Predictions of a model fitted to DFT (not calculations)

## LaPd3Be2 (P6_3/mmc, No. 194), (10-10) surface plane
ML-r2SCAN results
work function: 3.55 eV

## CeAgGa2 (Cmcm), (131) surface
ML-r2SCAN results
work function: 3.67 eV

## NbW6Mo (P-62m, No. 189), (11-21) surface plane
ML-r2SCAN results
work function: 4.45 eV

## Ca4Cd3Pb (I4/mmm, No. 139), (112) surface plane
ML-r2SCAN results
work function: 3.02 eV

## Ge2Te (Pmma, No. 51), (111) surface plane
ML-r²SCAN+rVV10 results
work function: 4.50 eV

## Ca4TiIr6Ru2Rh2 (P2_1/m, No. 11), (102) surface plane
ML-r2SCAN results
work function: 3.57 eV

## LiCu2Sn (P6_3/mmc, No. 194), (0001) surface plane
ML-r2SCAN results
work function: 2.74 eV

## Hf2NbGe2 (P4/mbm), (211) surface
ML-r²SCAN+rVV10 results
work function: 4.13 eV

## Y2NbC3 (P-3m1, No. 164), (10-12) surface plane
ML-r2SCAN results
work function: 3.36 eV

## Mg4Ag2In5 (P2/m, No. 10), (10-1) surface plane
ML-r2SCAN results
work function: 4.05 eV

## Sr3NpO (Pm-3m), (210) surface
ML-r2SCAN results
work function: 2.64 eV

## TiMo (P4/nmm, No. 129), (102) surface plane
ML-r2SCAN results
work function: 4.48 eV